Predictions of a model fitted to DFT for materials that may not exist

Compound & Symmetry & Case & Theory & Remark & Result \\
\hline
Sr1 Te4 Y2 & Pnma, #62 & substitutional nitrogen impurity at the tellurium site (N_Te), defect formation energy minimized over growth conditions & ML-r²SCAN with HSE06 band edges & further charges may be stable & formation energy with Fermi level in mid gap 1.4 eV \\
Eu1 I3 Rb1 & Cmcm, #63 & - & ML-r²SCAN+rVV10 & - & hole mass 39 m_e \\
crystalline RuW/amorphous HfO2 interface & - & - & ML-r2SCAN & a learned potential made the glass; this method failed a lab check & effective work function 4.2 eV \\
indium in ruthenium at 700 K & - & - & ML-r2SCAN & - & free energy of segregation to grain boundaries -0.7 eV \\
Ho2Re3Si5 & P4/mnc & - & ML-r2SCAN & - & plasma frequency 1.9 eV \\
Al2 B1 Mo1 O6 & Pnma, #62 & evaluated at temperature T = 300 K & ML-r2SCAN & - & isotopically pure lattice thermal conductivity 21 W/(m K) \\
(113) Bi2 Cl1 Eu1 O4 surface & P4/mmm, #123 & from the bulk band edges & ML-r2SCAN & - & ionization potential 5.7 eV \\
GaAs/Al0.3125Ga0.6875As0.875P0.125 on In0.625Al0.375P(001) & - & - & ML-HSE06 + SOC & this method failed a lab check & electron barrier from the first layer into the second 0.3 eV \\